These notes report only estimates from a machine-learned model of what the named methods would give, not calculations or measurements. Some random noise has been added.

Checked the ML-estimated r2SCAN minimum segregation energy (interface minus semiconductor interior, at the most favourable site) for Ga occupying one Si site at the interface of Si(110) with an overlayer of Pd (fcc) (remark: an idealized interface) and got -1.1 eV.
The ML-estimated HSE06 number for the neutral-interstitial binding energy of the complex formed when one Fe atom in an interstitial position joins the dopant-decorated vacancy As4V in silicon is 1.85 eV.
The interfacial segregation energy that ML-estimated r2SCAN assigns to P at a site normally held by Si in the interfacial region of Pd5B2 (relaxed from COD 1525620)/Si(001) (remark: an idealized interface) is -0.55 eV.
In ML-estimated HSE06, the incremental interstitial binding energy associated with interstitial Li trapped by the vacancy-dopant cluster CV in germanium (remark: all defects neutral) is 2.4 eV.
